Task: estimate the ML-r2SCAN meta-GGA result for ReRh$_2$Ir in Ama2.
Answer: daylight through a 10 nm film 7.83 %

Q: What does ML-r2SCAN meta-GGA give for TmGaGe in Pnma?
A: The daylight through a 10 nm film is 19.6 %.

Q: What does ML-r2SCAN meta-GGA give for Cu$_5$Ga in C2/m?
A: The daylight through a 10 nm film is 49.0 %.

Q: What does ML-r2SCAN meta-GGA give for Sr$_2$Ga$_3$Al$_6$ in P-62m?
A: The daylight through a 10 nm film is 11.9 %.